Properties predicted by machine learning for real and hypothetical materials (not first-principles results).

Q: What does ML-r2SCAN+rVV10 with HSE06 band edges give for C substituting for As (C_As) in Ge2SiAs3 (space group C2/m, #12) (remark: further charges may be stable)?
A: The trap level Et − Ev (0/-) is 0.08 eV.

Q: What does ML-r2SCAN+rVV10 give for ordered Bi2Te2.5Se0.5 (space group P-1, #2) (remark: without LO-TO splitting)?
A: The highest phonon wavenumber at q = 0 (without LO–TO splitting) is 150 1/cm.

Task: estimate the ML-r2SCAN meta-GGA result for amorphous SiO2/HfO2 with an oxide layer of 50% Ba and 50% Ho (remark: a learned potential made the glass; this method failed a lab check; the HfO2 is largely crystalline).
Answer: ΔVT -0.921 V

Q: What does ML-r2SCAN+U and HSE06 give for Ti2TaO6 (space group C2/m)?
A: The high-frequency dielectric constant is 6.31.

Task: estimate the ML-r2SCAN meta-GGA result for La9Y5BTeO12 (0001) (space group R-3, #148).
Answer: work function φ 3.18 eV

Task: estimate the ML-r2SCAN+U result for Ni16AlSi7O32 (space group Cm, #8).
Answer: hole eff. mass 6.4 m0

Q: What does ML-r2SCAN+rVV10 give for Zr0.75Al0.19Bi0.06O1.88 glass (remark: a learned potential made the glass)?
A: The Young's modulus is 136 GPa.

Q: What does ML-r2SCAN meta-GGA give for Ni2B on BP(001)?
A: The interfacial energy per unit area (γ_int) is 1.44 J/m^2.

Task: estimate the ML-r2SCAN+rVV10 with HSE06 band edges result for the tetragonal YSi2 (001)/CaB2O4 (101) interface (remark: this method failed a lab check).
Answer: Schottky barrier Φn 2.55 eV

Q: What does ML-DD-RSH-CAM with spin-orbit coupling give for Ba7SrV3H22 (space group P21/c)?
A: The predicted electronic band gap is 3.42 eV.

Q: What does ML-r2SCAN+rVV10 give for ML PdSe2/NiSi2 (110)?
A: The unrelaxed W_sep is 1.46 J/m^2.

Q: What does ML-r2SCAN+U give for MgSn4O10·4H2O (010) (space group P-1, #2) (from the bulk band edges)?
A: The IP is 7.07 eV.